Estimated by a model fitted to DFT

bcc Mo(100)/orthorhombic Ag3Sn(100) junction; ML-estimated r2SCAN+rVV10; interface separation energy: 3 J/m2
I4/mcm Ta2Ni(211) on I4/mcm Ni2B(101); ML-estimated r2SCAN+rVV10; interface separation energy: 5.1 J/m2
P6322 Ni3N(11-21) on P-6m2 LiPd(10-11); ML-estimated r2SCAN+rVV10; interface separation energy: 3.3 J/m2
Fm-3m Al(100) on R-3m Ca2AsI(10-14); ML-estimated r2SCAN+rVV10 (remark: this method failed a lab check: work of separation); interface separation energy: 0.7 J/m2